Surrogate-model predictions

Within estimated r²SCAN+rVV10, β-Co(110) on top of cubic Sc3InN(110) is found to have a work of separation of 3.25 J m⁻². Within estimated r²SCAN+rVV10, tetragonal PdHg(111) on top of tetragonal Zr5Te4(110) is found to have a work of separation of 1.67 J m⁻². Within estimated r²SCAN+rVV10, cubic KHgF3(100) on top of pyrochlore Gd2Ti2O7(100) is found to have a work of separation of 1.53 J m⁻². body-centered cubic Nb(110) on top of orthorhombic PtO2(010) was studied in estimated r²SCAN+rVV10 (remark: this method failed a lab check: work of separation), where its work of separation equals 5.46 J m⁻². cubic BAs(110) on top of orthorhombic BiInO3(100) was studied in estimated r²SCAN+rVV10, where its work of separation equals 1.73 J m⁻². Within estimated r²SCAN+rVV10, cubic Co2MnSi(111) on top of α-Tl(10-11) is found to have a work of separation of 2.27 J m⁻². orthorhombic Zr2Se(100) on top of cubic LuS(100) was studied in estimated r²SCAN+rVV10, where its work of separation equals 1.34 J m⁻². Within estimated r²SCAN+rVV10, tetragonal BaNb4O6(001) on top of rhombohedral GeTe(11-20) (remark: this method failed a lab check: work of separation) is found to have a work of separation of 0.87 J m⁻². Within estimated r²SCAN+rVV10, the O-terminated PtCoO2(0001)/Pb(001) interface (remark: this method has passed no lab check, and failed one on pairs that react) is found to have a work of separation of 2.27 J m⁻². Within estimated r²SCAN+rVV10, the PbWO4(001)/Co(0001) interface (remark: this method failed a lab check: a work of adhesion's change between two substrates) is found to have a work of separation of 0.88 J m⁻². Within estimated r²SCAN+rVV10, F-43m GaN(110) on P3121 GeO2(10-10) is found to have a work of separation of 1.84 J m⁻². Within estimated r²SCAN+rVV10, stannite-type Cu2CdGeTe4(001) on top of cubic CdS(110) is found to have a work of separation of 0.52 J m⁻². α-Li2O(111) on top of tetragonal SnO2(100) was studied in estimated r²SCAN+rVV10, where its work of separation equals 0.59 J m⁻². Within estimated r²SCAN+rVV10, hexagonal Zr(10-11) on top of orthorhombic Ag3Sn(021) is found to have a work of separation of 2.85 J m⁻². Within estimated r²SCAN+rVV10, P63/mmc Ti(0001) on Ibam Ba2ZnBi2(010) (remark: this method failed a lab check: work of separation) is found to have a work of separation of 1.61 J m⁻². Within estimated r²SCAN+rVV10, Fm-3m Ca(111) on P4/mmm TiAl(001) is found to have a work of separation of 1.94 J m⁻². Within estimated r²SCAN+rVV10, orthorhombic Ti9Se2(010) on top of B2 TbZn(110) is found to have a work of separation of 2.36 J m⁻². Within estimated r²SCAN+rVV10, the TaC(110)/Bi(0001) interface (remark: this method has passed no lab check, and failed one on pairs that react) is found to have a work of separation of 1.51 J m⁻². hexagonal Ru7B3(0001) on top of trigonal TiTe2(0001) was studied in estimated r²SCAN+rVV10, where its work of separation equals 2.34 J m⁻². Within estimated r²SCAN+rVV10, TaN(10-10) (P-62m) on top of ferroelectric orthorhombic HfO2(110) (remark: this method failed a lab check: work of separation) is found to have a work of separation of 3.56 J m⁻². hexagonal NiSb(10-10) on top of orthorhombic TiSi(210) was studied in estimated r²SCAN+rVV10, where its work of separation equals 1.59 J m⁻². Within estimated r²SCAN+rVV10, P6/mmm ZrB2(10-11) on F-43m LuNiSb(110) (remark: this method failed a lab check: work of separation) is found to have a work of separation of 2.51 J m⁻². Within estimated r²SCAN+rVV10, I4/mcm Hf2Ge(211) on Fm-3m Ir(111) is found to have a work of separation of 4.95 J m⁻². Fm-3m Cs2TeCl6(110) on Fm-3m GeTe(110) was studied in estimated r²SCAN+rVV10, where its work of separation equals 0.24 J m⁻².